A fitted model's guesses (not first-principles results)

Crystal & Theory & Remark & Unrelaxed work of separation [J/m²] \\
\hline
crystalline W$_3$Tc gate electrode on amorphous Al$_2$O$_3$, with 2 interfacial O atoms per nm² & ML-r2SCAN & a learned potential made the glass & 2.08 \\
largely disordered Ag$_3$Ga gate electrode on amorphous ZrO$_2$ & ML-r2SCAN & a learned potential made the glass & 0.73 \\